Output of a DFT surrogate for materials that may not exist (not simulated directly):

monoclinic YGa2AlO6 (No. 15)
functional: ML-GGA-PBEsol
predicted band gap Eg: 3.2 eV

Ba2Ru2ZnSb4 (I4mm)
functional: ML-r²SCAN
predicted band gap Eg: 0.0 eV